Properties predicted by machine learning

When W2Si3O12 [P321] is calculated with ML-hybrid DFT (HSE06), the estimated Eg is 4.35 eV.